| Crystal | Theory | Electron barrier [eV] |
|---|---|---|
| Rh (111) deposited on NaTaO<sub>3</sub> (010) | ML-r2SCAN+rVV10 with HSE06 band edges | 0.7 |
| Au (111) deposited on NaCl (001) | ML-r2SCAN+rVV10 with HSE06 band edges | 3.7 |
| Mo (110) deposited on WO<sub>3</sub> (010) | ML-r2SCAN+rVV10 with HSE06 band edges | -0.1 |
| Os (0001) deposited on anatase-type TiO<sub>2</sub> (101) | ML-r2SCAN+rVV10 with HSE06 band edges | 0.3 |
| Au(001) on LaOBr(001) (matlockite structure) | ML-r2SCAN+rVV10 with HSE06 band edges | 1.9 |
| K (110) deposited on corundum-type Ga<sub>2</sub>O<sub>3</sub> (01−12) | ML-r2SCAN+rVV10 with HSE06 band edges | 0.4 |
| Bi (0001) deposited on KCl (001) | ML-r2SCAN+rVV10 with HSE06 band edges | 3.3 |
| Al (001) deposited on Sr<sub>2</sub>TiO<sub>4</sub> (001) | ML-r2SCAN+rVV10 with HSE06 band edges | -0.2 |
| Au (111) deposited on ZnAl<sub>2</sub>O<sub>4</sub> (001) | ML-r2SCAN+rVV10 with HSE06 band edges | 3.2 |
| Ir (001) deposited on Nb<sub>2</sub>O<sub>5</sub> (110) | ML-r2SCAN+rVV10 with HSE06 band edges | 1.4 |
| Pt (111) deposited on SrF<sub>2</sub> (111) | ML-r2SCAN+rVV10 with HSE06 band edges | 4.7 |
| Na (110) deposited on CeO<sub>2</sub> (111) | ML-r2SCAN+rVV10 with HSE06 band edges | 0.7 |
| Re(0001) on BaO-ended BaZrO3(001) (cubic perovskite structure) | ML-r2SCAN+rVV10 with HSE06 band edges | 1.5 |
| TiN (001) deposited on CaO (110) | ML-r2SCAN+rVV10 with HSE06 band edges | 1.4 |
| CuAu(101) on HfO2(001) (baddeleyite structure) | ML-r2SCAN+rVV10 with HSE06 band edges | 1.9 |
| Zn (0001) deposited on ZnGa<sub>2</sub>O<sub>4</sub> (001) | ML-r2SCAN+rVV10 with HSE06 band edges | 0.8 |
| Pb (111) deposited on YAlO<sub>3</sub> (010) | ML-r2SCAN+rVV10 with HSE06 band edges | 3.7 |
| Tl(0001) on LiCl(110) (rock salt structure) | ML-r2SCAN+rVV10 with HSE06 band edges | 3.5 |
| Be (0001) deposited on LaScO<sub>3</sub> (001) | ML-r2SCAN+rVV10 with HSE06 band edges | 2.0 |
| Tl (0001) deposited on Cu<sub>2</sub>O (111) | ML-r2SCAN+rVV10 with HSE06 band edges | 0.8 |
| TiAl (101) deposited on α-cristobalite-type SiO<sub>2</sub> (111) | ML-r2SCAN+rVV10 with HSE06 band edges | 3.9 |
| Sc (0001) deposited on rutile-type SiO<sub>2</sub> (110) | ML-r2SCAN+rVV10 with HSE06 band edges | 3.0 |
| Tl (0001) deposited on CaTiO<sub>3</sub> (100) | ML-r2SCAN+rVV10 with HSE06 band edges | 0.2 |
| NiAl (110) deposited on LaScO<sub>3</sub> (001) | ML-r2SCAN+rVV10 with HSE06 band edges | 2.2 |
| Tl(0001) on NaTaO3(001) (orthorhombic perovskite structure) | ML-r2SCAN+rVV10 with HSE06 band edges | 0.1 |
| Ru(0001) on SrO(001) (rock salt structure) | ML-r2SCAN+rVV10 with HSE06 band edges | 2.5 |
| Au (001) deposited on NaCl (001) | ML-r2SCAN+rVV10 with HSE06 band edges | 3.5 |
| Cu (001) deposited on Y<sub>2</sub>SiO<sub>5</sub> (−111) | ML-r2SCAN+rVV10 with HSE06 band edges | 2.9 |
| Mo (110) deposited on CaCO<sub>3</sub> (10−14) | ML-r2SCAN+rVV10 with HSE06 band edges | 3.0 |
| Ce (111) deposited on LiCl (110) | ML-r2SCAN+rVV10 with HSE06 band edges | 2.5 |
| Cd (0001) deposited on CdF<sub>2</sub> (110) | ML-r2SCAN+rVV10 with HSE06 band edges | 0.5 |
| Tl (0001) deposited on GaN (10−10) | ML-r2SCAN+rVV10 with HSE06 band edges | 1.3 |